Neural-network predictions for possibly hypothetical materials (not simulated directly).

ML-r²SCAN+rVV10 with HSE06 band edges run on PtGeSe(010) on ZnF2(101) finished: band offset VBM(film) − VBM(substrate) = 3.4 eV
ML-r²SCAN+rVV10 with HSE06 band edges run on Fd-3m Mg2GeO4(111) on Amm2 BaTiO3(100) finished: band offset VBM(film) − VBM(substrate) = -0.9 eV
ML-r²SCAN+rVV10 with HSE06 band edges run on MgS(100) on WS2(0001) finished: band offset VBM(film) − VBM(substrate) = -0.5 eV
ML-r²SCAN+rVV10 with HSE06 band edges run on NaF(100) on MoO3(100) finished: band offset VBM(film) − VBM(substrate) = 1.1 eV
ML-r²SCAN+rVV10 with HSE06 band edges run on P63/mmc InGaO3(11-20) on Fm-3m Cs2SnCl6(100) finished: band offset VBM(film) − VBM(substrate) = 0.8 eV
ML-r²SCAN+rVV10 with HSE06 band edges run on GeSb2Te4(0001) on SrF2(111) finished: band offset VBM(film) − VBM(substrate) = 4.8 eV
ML-r²SCAN+rVV10 with HSE06 band edges run on cubic CdSe(110) on BeSe(110) finished: band offset VBM(film) − VBM(substrate) = 0.0 eV
ML-r²SCAN+rVV10 with HSE06 band edges run on SrMg2Sb2(0001) on La2Hf2O7(110) finished: band offset VBM(film) − VBM(substrate) = 3.9 eV
ML-r²SCAN+rVV10 with HSE06 band edges run on CsICl2(11-20) on BAs(110) finished: band offset VBM(film) − VBM(substrate) = -1.1 eV
ML-r²SCAN+rVV10 with HSE06 band edges run on RbLuSe2(0001) on WS2(0001) finished: band offset VBM(film) − VBM(substrate) = 1.1 eV
ML-r²SCAN+rVV10 with HSE06 band edges run on Ga2Se3(010) on ThCu2P2(0001) finished: band offset VBM(film) − VBM(substrate) = -0.8 eV
ML-r²SCAN+rVV10 with HSE06 band edges run on Na4OI2(001) on CaNb2O6(100) finished: band offset VBM(film) − VBM(substrate) = 1.4 eV
ML-r²SCAN+rVV10 with HSE06 band edges run on YI3(0001) on La2Zr2O7(110) finished: band offset VBM(film) − VBM(substrate) = -0.2 eV
ML-r²SCAN+rVV10 with HSE06 band edges run on CaSe(100) on Cu2HgGeS4(110) finished: band offset VBM(film) − VBM(substrate) = -0.2 eV
ML-r²SCAN+rVV10 with HSE06 band edges run on P42/mnm MnF2(110) on P-1 HfZrO4(110) [baddeleyite (110)] finished: band offset VBM(film) − VBM(substrate) = 0.9 eV
ML-r²SCAN+rVV10 with HSE06 band edges run on P212121 KAs(010) on I41/a BaWO4(101), fit 2 finished: band offset VBM(film) − VBM(substrate) = 4.7 eV
ML-r²SCAN+rVV10 with HSE06 band edges run on RbF(100) on LiCl(100) finished: band offset VBM(film) − VBM(substrate) = -1.1 eV
ML-r²SCAN+rVV10 with HSE06 band edges run on GaP(110) on perovskite CaSnO3(001) finished: band offset VBM(film) − VBM(substrate) = 3.0 eV
ML-r²SCAN+rVV10 with HSE06 band edges run on MgO(100) on SrP(10-10) finished: band offset VBM(film) − VBM(substrate) = -3.6 eV
ML-r²SCAN+rVV10 with HSE06 band edges run on F-43m GaP(110) on I-42d CuBS2(101) finished: band offset VBM(film) − VBM(substrate) = 0.1 eV
ML-r²SCAN+rVV10 with HSE06 band edges run on Bi2S3(100) on BaWO4(001) finished: band offset VBM(film) − VBM(substrate) = 2.1 eV
ML-r²SCAN+rVV10 with HSE06 band edges run on P21/c SrNb2O6(011) on C2/c Nb2O5(100) finished: band offset VBM(film) − VBM(substrate) = 0.4 eV
ML-r²SCAN+rVV10 with HSE06 band edges run on P-4m2 HgCdTe2(100) [zincblende (110)] on Fm-3m CaS(100) finished: band offset VBM(film) − VBM(substrate) = 1.1 eV
ML-r²SCAN+rVV10 with HSE06 band edges run on GaSb(110) on BiAlO3(11-20) finished: band offset VBM(film) − VBM(substrate) = 2.9 eV
ML-r²SCAN+rVV10 with HSE06 band edges run on CaCd2P2(0001) on HfO2(001) [Pbca] finished: band offset VBM(film) − VBM(substrate) = 4.3 eV
ML-r²SCAN+rVV10 with HSE06 band edges run on RuSb2(110) on AlAs(110) finished: band offset VBM(film) − VBM(substrate) = 0.3 eV
ML-r²SCAN+rVV10 with HSE06 band edges run on BaAl2O4(0001) on WS2(0001) finished: band offset VBM(film) − VBM(substrate) = -1.1 eV
ML-r²SCAN+rVV10 with HSE06 band edges run on NaCl(100) on rhombohedral CuAlO2(01-12) finished: band offset VBM(film) − VBM(substrate) = -2.5 eV
ML-r²SCAN+rVV10 with HSE06 band edges run on K3OI(100) on ZnAl2Te4(100) finished: band offset VBM(film) − VBM(substrate) = 0.6 eV
ML-r²SCAN+rVV10 with HSE06 band edges run on PbSe(100) on 4H SiC(10-10) finished: band offset VBM(film) − VBM(substrate) = 1.3 eV
ML-r²SCAN+rVV10 with HSE06 band edges run on Na3P(0001) on monoclinic BiVO4(110) finished: band offset VBM(film) − VBM(substrate) = 2.4 eV
ML-r²SCAN+rVV10 with HSE06 band edges run on YAlO3(001) on BaTe(100) finished: band offset VBM(film) − VBM(substrate) = -2.7 eV